Neural-network predictions for known or invented materials

With ML-r2SCAN on a learned potential's paths, we obtain for C vacancy ($\mathrm{V_{C}}$) diffusion in Zr$_{3}$NiC (space group Cmcm) (path: the easiest) a migration energy barrier of 2.62 eV.
With ML-r2SCAN+rVV10, we obtain for amorphous SiO$_{2}$-Bi$_{2}$O$_{3}$-Ta$_{2}$O$_{5}$ (21.9 mol% Bi$_{2}$O$_{3}$ and 3.1 mol% Ta$_{2}$O$_{5}$, balance SiO$_{2}$) (remark: a learned potential made the glass) a formation energy per atom of -2.47 eV per atom.